Machine-learning estimates for possibly hypothetical materials (not calculations)

When tetragonal indium bismuthide (001) on cubic barium zirconate (100), fit 2 is calculated with ML-r2SCAN+rVV10 with HSE06 band edges (remark: this method failed a lab check), the electron Schottky barrier is 2.49 eV.
When NbZr<sub>2</sub>HfGe<sub>2</sub> (space group P4/mmm, no. 123) is calculated with ML-DFT (r2SCAN), the modulus of rigidity is 64 GPa.